Surrogate-model predictions

## wurtzite GaN (P63mc), N at an interstitial site and the Sn_Ga substitutional defect side by side
surrogate HSE06 results
pair binding energy at total charge 0: 0.68 eV

## 3C-SiC, complex of O in place of one C atom and interstitial Mn
surrogate HSE06 results
complex binding energy, O_C(+1) + Mn_i(0) → O_C–Mn_i(+1): 1.46 eV

## monoclinic HfO2, N at an O site beside Be substituting for Hf
surrogate HSE06 results
complex binding energy, Be_Hf(0) + N_O(+3) → Be_Hf–N_O(+3): 4.65 eV

## α-quartz GeO2 (P3121), Ba_Ge-V_Ge pair
ML-estimated HSE06 results
binding energy (positive if they attract) (Ba_Ge(-1) + v_Ge(0) → Ba_Ge–v_Ge(-1)): 3.67 eV

## wurtzite AlN, Sn on Al's site next to interstitial Co
ML-HSE06 results
binding energy (positive if they attract) (Sn_Al(-1) + Co_i(0) → Sn_Al–Co_i(-1)): 0.99 eV

## β-Ga2O3, complex of Fe in place of one Ga atom and Mo replacing a Ga atom
ML-estimated HSE06 results
binding energy (positive if they attract) (Fe_Ga(0) + Mo_Ga(0) → Fe_Ga–Mo_Ga(0)): 0.1 eV

## theta-Al2O3, extra, interstitial Cu atom beside Si substituting for Al
ML-HSE06 results
charge-neutral pair binding energy: 2.24 eV

## diamond-cubic Ge, interstitial Be next to interstitial Co
ML-estimated HSE06 results
binding energy in the neutral charge state: 0.56 eV

## hexagonal BN, Cd_B-O_N pair
surrogate HSE06 results
energy lowering upon pairing, Cd_B(0) + O_N(+1) → Cd_B–O_N(+1): 1.97 eV

## In0.5Ga0.5As, with In and Ga in alternate (001) planes (the real alloy is mostly random), B at a site normally held by In and P on the As sublattice side by side
ML-estimated HSE06 results
Fermi-level-dependent binding energy at the valence band's top: -0.11 eV

## beta-Si3N4, interstitial Fe next to an extra, interstitial Li atom
estimated HSE06 results
complex binding energy, Fe_i(0) + Li_i(+1) → Fe_i–Li_i(+1): 0.41 eV

## quartz (SiO2) (P3221), nearest-neighbour pair of a vacancy left by a missing Si atom and N substituting for O
estimated HSE06 results
binding energy with the Fermi level at mid-gap: 3.27 eV

## wurtzite BeO, F on O's site next to N on O's site
surrogate HSE06 results
binding energy in the neutral charge state: 6.4 eV

## cubic diamond (C), Be on C's site next to Be on C's site
surrogate HSE06 results
complex binding energy for total charge 0: 4.23 eV

## baddeleyite (ZrO2), substitutional Hf on the Zr site paired with a single In atom replacing Zr at nearest-neighbour distance
ML-estimated HSE06 results
binding energy with the Fermi level at the host's own trapped hole's level: -0.02 eV

## c-elemental silicon, substitutional silver neighboring vanadium in an interstitial position
ML-estimated HSE06 results
pair binding energy (Ag_{Si}¹⁻ + vanadium_{i}⁰ → (Ag_{Si}–vanadium_{i})¹⁻, positive if bound): 1.91 eV

## HfZrO4 (Pc), one Se atom in place of a host O atom as a nearest neighbour of the Ge_Zr substitutional defect, an ordered alloy
surrogate HSE06 results
binding energy of the pair in charge state 0: 1.22 eV

## 2H-MoS2 (P63/mmc), complex of Al substituting for Mo and P on the S sublattice at nearest-neighbour separation
surrogate HSE06 results
binding energy (positive if they attract) (Fermi level at the conduction band's bottom): -1.26 eV

## bixbyite In2O3, substitutional W on the In sublattice beside a B atom occupying an In site
estimated HSE06 results
neutral binding energy: 0.6 eV

## Si2N2O (Cmc21), gallium replacing a silicon atom next to a lanthanum atom occupying a silicon site
ML-estimated HSE06 results
binding energy (positive if they attract) (Ga_Si(0) + La_Si(+1) → Ga_Si–La_Si(+1)): 0.65 eV

## bixbyite Sc2O3, As occupying one Sc site as a nearest neighbour of an extra H atom between lattice sites
estimated HSE06 results
charge-neutral pair binding energy: 1.98 eV